Surrogate-model predictions for real and hypothetical materials:

Cl5NaRu (space group Cmmm)
functional: ML-r2SCAN+rVV10
separation between the lowest conduction band and the next one of the same spin: 0.01 eV

LiMnYS4 (space group Imma)
functional: ML-r²SCAN
separation between the lowest conduction band and the next one of the same spin: 0.06 eV

As2CrF2FeMgO8 (space group P-1)
functional: ML-r2SCAN+U
separation between the lowest conduction band and the next one of the same spin: 0.12 eV

BaIrPaS3 (space group Cmcm)
functional: ML-r²SCAN
separation between the lowest conduction band and the next one of the same spin: 0.01 eV

Ag2O6ScV (space group C2/c)
functional: ML-r2SCAN+U
separation between the lowest conduction band and the next one of the same spin: 0.01 eV

Ba2Ca4Mn3O21Si6 (space group P-4)
functional: ML-r2SCAN+U
separation between the lowest conduction band and the next one of the same spin: 0.92 eV

CuF6Fr (space group R-3)
functional: ML-r²SCAN
separation between the lowest conduction band and the next one of the same spin: 0.03 eV

Sc2Se9TeTl6U (space group Cm)
functional: ML-r2SCAN+rVV10
separation between the lowest conduction band and the next one of the same spin: 0.08 eV